* Ag$_{5}$Au$_{7}$Pd$_{2}$Si [P-43m, no. 215]: ML-r2SCAN incompressibility 136 GPa